Machine-learning estimates, not calculations

According to surrogate HSE06, one O atom in an interstitial position in the first coordination shell of the Sb-on-Ga substitution in wurtzite GaN in P63mc has a binding energy in the neutral charge state of 3.16 eV.
According to ML-predicted HSE06, the P-on-Ge substitution with Te occupying one Ge site as its nearest neighbour in germanium has a binding energy with pair and constituents neutral of 0.33 eV.
At the ML-estimated HSE06 level, a single Na atom replacing Hf paired with one Cu atom in an interstitial position at nearest-neighbour distance in baddeleyite-type HfO2 shows a pair binding energy for a Fermi level at the host's own trapped hole's level of -0.05 eV.
At the estimated HSE06 level, the 1NN complex of the Ta-on-Cd substitution with Fe substituting for Cd in sphalerite-type CdTe shows a binding energy (positive if they attract) (between neutral defects) of 0.12 eV.
At the surrogate HSE06 level, a complex of B substituting for Cu and Ni on the Cu site in Cu2O in Pn-3m shows a pair binding energy (B_Cu(+1) + Ni_Cu(0) → B_Cu–Ni_Cu(+1)) of 0.31 eV.
At the ML-estimated HSE06 level, Al on Mo's site next to O on S's site in bulk 2H-MoS2 shows a fixed-charge binding energy (q = -2) of 0.35 eV.
At the surrogate HSE06 level, C on Ga's site next to interstitial Cu in CuAu-I ordered InGaAs2 in P-4m2 (an ordered alloy) shows a binding energy with pair and constituents neutral of 0.19 eV.
According to ML-predicted HSE06, a nitrogen interstitial beside copper on the aluminum site in theta-Al2O3 has a neutral-state association energy of 2.17 eV.
At the estimated HSE06 level, the In_W-Fe_i complex in 2H-WS2 in P63/mmc shows a binding energy (positive if they attract) (In_W(-2) + Fe_i(+1) → In_W–Fe_i(-1)) of 1.15 eV.
According to surrogate HSE06, C on O's site next to interstitial N in α-quartz SiO2 has a binding energy (positive if they attract) (between neutral defects) of 3.53 eV.
According to ML-HSE06, a complex of B in place of one Ga atom and a Na interstitial in beta-Ga2O3 has a binding energy (positive if they attract) (B_Ga(0) + Na_i(+1) → B_Ga–Na_i(+1)) of 0.47 eV.
At the surrogate HSE06 level, a single H interstitial with the Ni_i defect as its nearest neighbour in silicon shows a complex binding energy for total charge +1 of 0.26 eV.
At the ML-HSE06 level, a single Al atom replacing Zn adjacent to substitutional K on the In site in InGaZnO4 in P2/m (an ordered alloy) shows a binding energy of the complex formed via Al_Zn(+1) + K_In(0) → Al_Zn–K_In(+1) of 0.24 eV.
At the estimated HSE06 level, a complex of a Na_Be substitution and a H atom at an interstitial site in wurtzite BeO shows a fixed-charge binding energy (q = 0) of 1.48 eV.
At the surrogate HSE06 level, a nearest-neighbor pair of an extra, interstitial N atom and Ca replacing a Zr atom in monoclinic ZrO2 shows a binding energy (positive if they attract) (Ca_Zr(-2) + N_i(-1) → Ca_Zr–N_i(-3)) of -0.04 eV.
According to ML-estimated HSE06, the 1NN complex of substitutional Si on the Al site with As substituting for La in rhombohedral perovskite LaAlO3 has an energy gain upon As_La(+2) + Si_Al(+1) → As_La–Si_Al(+3) of 0.05 eV.
At the estimated HSE06 level, the nearest-neighbour configuration of Ag occupying one Si site and the F interstitial in SiGe, ordered as zinc blende (the real alloy is random) shows a binding energy (positive if they attract) (Ag_Si(-1) + F_i(-1) → Ag_Si–F_i(-2)) of 0.24 eV.
According to estimated HSE06, a chlorine interstitial beside a vacant carbon site in C in Fd-3m has an energy released by the reaction v_C(-1) + Cl_i(0) → v_C–Cl_i(-1) of 7.7 eV.
According to estimated HSE06, a complex of the Li-on-Mg substitution and the Sr-on-Mg substitution at nearest-neighbour separation in periclase (MgO) has a pair binding energy (Li_Mg(-1) + Sr_Mg(0) → Li_Mg–Sr_Mg(-1)) of 0.2 eV.
According to ML-HSE06, a nearest-neighbor pair of an O vacancy and a Se atom occupying an O site in bixbyite In2O3 in Ia-3 has a complex binding energy with E_F at the conduction band's bottom of 0.52 eV.
At the ML-estimated HSE06 level, a tungsten atom occupying a gallium site beside silicon replacing an arsenic atom in ZB GaAs shows an equilibrium binding energy at the conduction band's bottom of 0.19 eV.
According to estimated HSE06, the Nb_Al-S_N complex in wurtzite AlN has a charge-neutral pair binding energy of 1.24 eV.
According to estimated HSE06, a complex of Ca at a Zn site and Si replacing a Zn atom in wurtzite ZnO in P63mc has a binding energy with the Fermi level at the valence band's top of 0.14 eV.
According to surrogate HSE06, Li on the Sn sublattice and In occupying one Sn site side by side in alpha-SnO in P4/nmm has a complex binding energy for total charge -1 of 0.04 eV.